Machine-learning estimates, not calculations

HfO2 in Pca21, nearest-neighbor pair of an extra, interstitial sodium atom and tungsten at a hafnium site
functional: estimated HSE06
remark: shallow levels aren't counted
transition level above valence band (+1/0): 4.57 eV

SiC in F-43m, Ru migration by the interstitial mechanism, 3C, charge +1
functional: surrogate r2SCAN
migration energy: 2.12 eV

theta-Al2O3 in C2/m, Zn at an Al site beside Li substituting for Al
functional: ML-predicted HSE06
charge-conserving binding energy for Li_Al(0) + Zn_Al(-1) → Li_Al–Zn_Al(-1): 0.35 eV